Compound; Functional; Density ρ [g/cm³]
a-Ga40Si7Sb22S31; an ML model of a learned potential; 4.34
a-Ga8Ge35Si28Te14Se15; an ML model of a learned potential; 4.49